| Compound | Theory | Remark | Result |
|---|---|---|---|
| AgSbO<sub>3</sub>/CaSnO<sub>3</sub> heterojunction, coherently strained to (001)-oriented PbHf<sub>0.25</sub>Ti<sub>0.75</sub>O<sub>3</sub> | an ML model of a dielectric-dependent hybrid with spin–orbit coupling | this method failed a lab check | E<sub>v</sub>(AgSbO<sub>3</sub>) - E<sub>v</sub>(CaSnO<sub>3</sub>) 1.3 eV |
| β-Al<sub>1.25</sub>In<sub>0.5</sub>Ga<sub>0.25</sub>O<sub>3</sub>/β-Al<sub>0.5</sub>In<sub>0.5</sub>GaO<sub>3</sub> heterojunction, coherently strained to (001)-oriented β-Al<sub>0.5</sub>In<sub>0.5</sub>GaO<sub>3</sub> | an ML model of a dielectric-dependent hybrid with spin–orbit coupling | this method failed a lab check | E<sub>v</sub>(β-Al<sub>1.25</sub>In<sub>0.5</sub>Ga<sub>0.25</sub>O<sub>3</sub>) - E<sub>v</sub>(β-Al<sub>0.5</sub>In<sub>0.5</sub>GaO<sub>3</sub>) -0.3 eV |
| NaTaO3/KNbO3 on CaZrO3(001) | an ML model of a dielectric-dependent hybrid with spin–orbit coupling | this method failed a lab check | E<sub>v</sub>(NaTaO<sub>3</sub>) - E<sub>v</sub>(KNbO<sub>3</sub>) -0.2 eV |
| β-AlIn<sub>0.5</sub>Ga<sub>0.5</sub>O<sub>3</sub>/β-Al<sub>0.75</sub>Ga<sub>1.25</sub>O<sub>3</sub> heterojunction, coherently strained to (010)-oriented β-Ga<sub>2</sub>O<sub>3</sub> | an ML model of a dielectric-dependent hybrid with spin–orbit coupling | this method failed a lab check | E<sub>v</sub>(β-AlIn<sub>0.5</sub>Ga<sub>0.5</sub>O<sub>3</sub>) - E<sub>v</sub>(β-Al<sub>0.75</sub>Ga<sub>1.25</sub>O<sub>3</sub>) -0.1 eV |
| KTaO<sub>3</sub>/BaZrO<sub>3</sub> heterojunction, coherently strained to (001)-oriented KTaO<sub>3</sub> | an ML model of a dielectric-dependent hybrid with spin–orbit coupling | this method failed a lab check | E<sub>v</sub>(KTaO<sub>3</sub>) - E<sub>v</sub>(BaZrO<sub>3</sub>) 0.1 eV |
| PbSn<sub>0.5</sub>Ti<sub>0.5</sub>O<sub>3</sub>/BiYO<sub>3</sub> heterojunction, coherently strained to (001)-oriented BaZr<sub>0.5</sub>Sn<sub>0.5</sub>O<sub>3</sub> | an ML model of a dielectric-dependent hybrid with spin–orbit coupling | this method failed a lab check | E<sub>v</sub>(PbSn<sub>0.5</sub>Ti<sub>0.5</sub>O<sub>3</sub>) - E<sub>v</sub>(BiYO<sub>3</sub>) -0.3 eV |
| SrSnO3/K0.5Ag0.5Ta0.75Sb0.25O3 on AgTaO3(001) | an ML model of a dielectric-dependent hybrid with spin–orbit coupling | this method failed a lab check | E<sub>v</sub>(SrSnO<sub>3</sub>) - E<sub>v</sub>(K<sub>0.5</sub>Ag<sub>0.5</sub>Ta<sub>0.75</sub>Sb<sub>0.25</sub>O<sub>3</sub>) -0.6 eV |
| β-Al0.25In0.25Ga1.5O3/β-Al1.5Ga0.5O3 on β-Al1.25In0.25Ga0.5O3(−201) | an ML model of a dielectric-dependent hybrid with spin–orbit coupling | this method failed a lab check | E<sub>v</sub>(β-Al<sub>0.25</sub>In<sub>0.25</sub>Ga<sub>1.5</sub>O<sub>3</sub>) - E<sub>v</sub>(β-Al<sub>1.5</sub>Ga<sub>0.5</sub>O<sub>3</sub>) 0.5 eV |
| KTaO<sub>3</sub>/BaSnO<sub>3</sub> heterojunction, coherently strained to (001)-oriented Ba<sub>0.5</sub>Pb<sub>0.5</sub>TiO<sub>3</sub> | an ML model of a dielectric-dependent hybrid with spin–orbit coupling | this method failed a lab check | E<sub>v</sub>(KTaO<sub>3</sub>) - E<sub>v</sub>(BaSnO<sub>3</sub>) 0.3 eV |
| interface of PbGe0.75Ti0.25O3 with BiSc0.5Al0.5O3, pseudomorphic on SrTiO3(001) | an ML model of a dielectric-dependent hybrid with spin–orbit coupling | this method failed a lab check | E<sub>v</sub>(PbTi<sub>0.25</sub>Ge<sub>0.75</sub>O<sub>3</sub>) - E<sub>v</sub>(BiAl<sub>0.5</sub>Sc<sub>0.5</sub>O<sub>3</sub>) 0.2 eV |
| YScO<sub>3</sub>/SrGeO<sub>3</sub> heterojunction, coherently strained to (001)-oriented SrTiO<sub>3</sub> | an ML model of a dielectric-dependent hybrid with spin–orbit coupling | this method failed a lab check | E<sub>v</sub>(YScO<sub>3</sub>) - E<sub>v</sub>(SrGeO<sub>3</sub>) 0.0 eV |
| BaZr<sub>0.5</sub>Sn<sub>0.5</sub>O<sub>3</sub>/Sr<sub>0.5</sub>Pb<sub>0.5</sub>HfO<sub>3</sub> heterojunction, coherently strained to (001)-oriented LSAT | an ML model of a dielectric-dependent hybrid with spin–orbit coupling | this method failed a lab check | E<sub>v</sub>(BaZr<sub>0.5</sub>Sn<sub>0.5</sub>O<sub>3</sub>) - E<sub>v</sub>(Sr<sub>0.5</sub>Pb<sub>0.5</sub>HfO<sub>3</sub>) -1.3 eV |
| SrHfO3/KNbO3 on LaScO3(001) | an ML model of a dielectric-dependent hybrid with spin–orbit coupling | this method failed a lab check | E<sub>v</sub>(SrHfO<sub>3</sub>) - E<sub>v</sub>(KNbO<sub>3</sub>) -0.6 eV |
| La<sub>0.5</sub>Y<sub>0.5</sub>ScO<sub>3</sub>/CaTiO<sub>3</sub> heterojunction, coherently strained to (001)-oriented NdScO<sub>3</sub> | an ML model of a dielectric-dependent hybrid with spin–orbit coupling | this method failed a lab check | E<sub>v</sub>(La<sub>0.5</sub>Y<sub>0.5</sub>ScO<sub>3</sub>) - E<sub>v</sub>(CaTiO<sub>3</sub>) -0.2 eV |
| K0.5Na0.5Ta0.5Sb0.5O3/SrZr0.5Hf0.5O3 on K0.5Ag0.5TaO3(001) | an ML model of a dielectric-dependent hybrid with spin–orbit coupling | this method failed a lab check | E<sub>v</sub>(K<sub>0.5</sub>Na<sub>0.5</sub>Ta<sub>0.5</sub>Sb<sub>0.5</sub>O<sub>3</sub>) - E<sub>v</sub>(SrZr<sub>0.5</sub>Hf<sub>0.5</sub>O<sub>3</sub>) -0.2 eV |
| β-Al<sub>1.5</sub>Ga<sub>0.5</sub>O<sub>3</sub>/β-AlGaO<sub>3</sub> heterojunction, coherently strained to (010)-oriented β-In<sub>2</sub>O<sub>3</sub> | an ML model of a dielectric-dependent hybrid with spin–orbit coupling | this method failed a lab check | E<sub>v</sub>(β-Al<sub>1.5</sub>Ga<sub>0.5</sub>O<sub>3</sub>) - E<sub>v</sub>(β-AlGaO<sub>3</sub>) -0.1 eV |
| BaHf<sub>0.75</sub>Ti<sub>0.25</sub>O<sub>3</sub>/SrHfO<sub>3</sub> heterojunction, coherently strained to (001)-oriented Ba<sub>0.5</sub>Pb<sub>0.5</sub>SnO<sub>3</sub> | an ML model of a dielectric-dependent hybrid with spin–orbit coupling | this method failed a lab check | E<sub>v</sub>(BaHf<sub>0.75</sub>Ti<sub>0.25</sub>O<sub>3</sub>) - E<sub>v</sub>(SrHfO<sub>3</sub>) 0.3 eV |
| β-Al<sub>1.25</sub>Ga<sub>0.75</sub>O<sub>3</sub>/β-Al<sub>1.25</sub>In<sub>0.5</sub>Ga<sub>0.25</sub>O<sub>3</sub> heterojunction, coherently strained to (010)-oriented β-Al<sub>0.25</sub>Ga<sub>1.75</sub>O<sub>3</sub> | an ML model of a dielectric-dependent hybrid with spin–orbit coupling | this method failed a lab check | E<sub>v</sub>(β-Al<sub>1.25</sub>Ga<sub>0.75</sub>O<sub>3</sub>) - E<sub>v</sub>(β-Al<sub>1.25</sub>In<sub>0.5</sub>Ga<sub>0.25</sub>O<sub>3</sub>) 0.1 eV |
| BaZrO<sub>3</sub>/Ca<sub>0.5</sub>Pb<sub>0.5</sub>SnO<sub>3</sub> heterojunction, coherently strained to (001)-oriented La<sub>0.5</sub>Y<sub>0.5</sub>ScO<sub>3</sub> | an ML model of a dielectric-dependent hybrid with spin–orbit coupling | this method failed a lab check | E<sub>v</sub>(BaZrO<sub>3</sub>) - E<sub>v</sub>(Ca<sub>0.5</sub>Pb<sub>0.5</sub>SnO<sub>3</sub>) -1.1 eV |
| LaScO<sub>3</sub>/Ba<sub>0.5</sub>Pb<sub>0.5</sub>HfO<sub>3</sub> heterojunction, coherently strained to (001)-oriented PbHfO<sub>3</sub> | an ML model of a dielectric-dependent hybrid with spin–orbit coupling | this method failed a lab check | E<sub>v</sub>(LaScO<sub>3</sub>) - E<sub>v</sub>(Ba<sub>0.5</sub>Pb<sub>0.5</sub>HfO<sub>3</sub>) -0.5 eV |
| β-In<sub>0.25</sub>Ga<sub>1.75</sub>O<sub>3</sub>/β-Al<sub>1.5</sub>Ga<sub>0.5</sub>O<sub>3</sub> heterojunction, coherently strained to (001)-oriented β-Ga<sub>2</sub>O<sub>3</sub> | an ML model of a dielectric-dependent hybrid with spin–orbit coupling | this method failed a lab check | E<sub>v</sub>(β-In<sub>0.25</sub>Ga<sub>1.75</sub>O<sub>3</sub>) - E<sub>v</sub>(β-Al<sub>1.5</sub>Ga<sub>0.5</sub>O<sub>3</sub>) 0.3 eV |
| La<sub>0.5</sub>Bi<sub>0.5</sub>Sc<sub>0.5</sub>Y<sub>0.5</sub>O<sub>3</sub>/SrZr<sub>0.75</sub>Hf<sub>0.25</sub>O<sub>3</sub> heterojunction, coherently strained to (001)-oriented Sr<sub>0.5</sub>Pb<sub>0.5</sub>HfO<sub>3</sub> | an ML model of a dielectric-dependent hybrid with spin–orbit coupling | this method failed a lab check | E<sub>v</sub>(La<sub>0.5</sub>Bi<sub>0.5</sub>Sc<sub>0.5</sub>Y<sub>0.5</sub>O<sub>3</sub>) - E<sub>v</sub>(SrZr<sub>0.75</sub>Hf<sub>0.25</sub>O<sub>3</sub>) 1.1 eV |
| SrZr<sub>0.75</sub>Sn<sub>0.25</sub>O<sub>3</sub>/BiScO<sub>3</sub> heterojunction, coherently strained to (001)-oriented CaTiO<sub>3</sub> | an ML model of a dielectric-dependent hybrid with spin–orbit coupling | this method failed a lab check | E<sub>v</sub>(SrZr<sub>0.75</sub>Sn<sub>0.25</sub>O<sub>3</sub>) - E<sub>v</sub>(BiScO<sub>3</sub>) -1.6 eV |
| Ba<sub>0.5</sub>Ca<sub>0.5</sub>Hf<sub>0.25</sub>Ti<sub>0.75</sub>O<sub>3</sub>/KCuO<sub>3</sub> heterojunction, coherently strained to (001)-oriented NdGaO<sub>3</sub> | an ML model of a dielectric-dependent hybrid with spin–orbit coupling | this method failed a lab check | E<sub>v</sub>(Ba<sub>0.5</sub>Ca<sub>0.5</sub>Hf<sub>0.25</sub>Ti<sub>0.75</sub>O<sub>3</sub>) - E<sub>v</sub>(KCuO<sub>3</sub>) 0.1 eV |
| Ba<sub>0.5</sub>Pb<sub>0.5</sub>Hf<sub>0.5</sub>Ti<sub>0.5</sub>O<sub>3</sub>/Ba<sub>0.5</sub>Sr<sub>0.5</sub>Zr<sub>0.5</sub>Sn<sub>0.5</sub>O<sub>3</sub> heterojunction, coherently strained to (001)-oriented BaHf<sub>0.5</sub>Ti<sub>0.5</sub>O<sub>3</sub> | an ML model of a dielectric-dependent hybrid with spin–orbit coupling | this method failed a lab check | E<sub>v</sub>(Ba<sub>0.5</sub>Pb<sub>0.5</sub>Hf<sub>0.5</sub>Ti<sub>0.5</sub>O<sub>3</sub>) - E<sub>v</sub>(Ba<sub>0.5</sub>Sr<sub>0.5</sub>Zr<sub>0.5</sub>Sn<sub>0.5</sub>O<sub>3</sub>) 1.1 eV |
| β-Al<sub>1.25</sub>In<sub>0.5</sub>Ga<sub>0.25</sub>O<sub>3</sub>/β-Al<sub>1.5</sub>In<sub>0.5</sub>O<sub>3</sub> heterojunction, coherently strained to (001)-oriented β-Al<sub>0.25</sub>Ga<sub>1.75</sub>O<sub>3</sub> | an ML model of a dielectric-dependent hybrid with spin–orbit coupling | this method failed a lab check | E<sub>v</sub>(β-Al<sub>1.25</sub>In<sub>0.5</sub>Ga<sub>0.25</sub>O<sub>3</sub>) - E<sub>v</sub>(β-Al<sub>1.5</sub>In<sub>0.5</sub>O<sub>3</sub>) 0.2 eV |
| Na0.5Ag0.5NbO3/CaZrO3 on SrTiO3(001) | an ML model of a dielectric-dependent hybrid with spin–orbit coupling | this method failed a lab check | E<sub>v</sub>(Na<sub>0.5</sub>Ag<sub>0.5</sub>NbO<sub>3</sub>) - E<sub>v</sub>(CaZrO<sub>3</sub>) 1.1 eV |
| Sr0.5Pb0.5TiO3/KTa0.5Nb0.5O3 on AgNbO3(001) | an ML model of a dielectric-dependent hybrid with spin–orbit coupling | this method failed a lab check | E<sub>v</sub>(Sr<sub>0.5</sub>Pb<sub>0.5</sub>TiO<sub>3</sub>) - E<sub>v</sub>(KTa<sub>0.5</sub>Nb<sub>0.5</sub>O<sub>3</sub>) 1.2 eV |
| PbHfO<sub>3</sub>/BaZrO<sub>3</sub> heterojunction, coherently strained to (001)-oriented LaScO<sub>3</sub> | an ML model of a dielectric-dependent hybrid with spin–orbit coupling | this method failed a lab check | E<sub>v</sub>(PbHfO<sub>3</sub>) - E<sub>v</sub>(BaZrO<sub>3</sub>) 1.1 eV |
| KNb<sub>0.5</sub>Sb<sub>0.5</sub>O<sub>3</sub>/KTaO<sub>3</sub> heterojunction, coherently strained to (001)-oriented SrZr<sub>0.75</sub>Sn<sub>0.25</sub>O<sub>3</sub> | an ML model of a dielectric-dependent hybrid with spin–orbit coupling | this method failed a lab check | E<sub>v</sub>(KNb<sub>0.5</sub>Sb<sub>0.5</sub>O<sub>3</sub>) - E<sub>v</sub>(KTaO<sub>3</sub>) -0.2 eV |
| β-AlGaO3/β-Al0.75In0.5Ga0.75O3 on β-AlGaO3(010) | an ML model of a dielectric-dependent hybrid with spin–orbit coupling | this method failed a lab check | E<sub>v</sub>(β-AlGaO<sub>3</sub>) - E<sub>v</sub>(β-Al<sub>0.75</sub>In<sub>0.5</sub>Ga<sub>0.75</sub>O<sub>3</sub>) -0.1 eV |
| β-Al<sub>0.5</sub>In<sub>0.5</sub>GaO<sub>3</sub>/β-Al<sub>1.25</sub>Ga<sub>0.75</sub>O<sub>3</sub> heterojunction, coherently strained to (010)-oriented β-Al<sub>0.75</sub>Ga<sub>1.25</sub>O<sub>3</sub> | an ML model of a dielectric-dependent hybrid with spin–orbit coupling | this method failed a lab check | E<sub>v</sub>(β-Al<sub>0.5</sub>In<sub>0.5</sub>GaO<sub>3</sub>) - E<sub>v</sub>(β-Al<sub>1.25</sub>Ga<sub>0.75</sub>O<sub>3</sub>) 0.4 eV |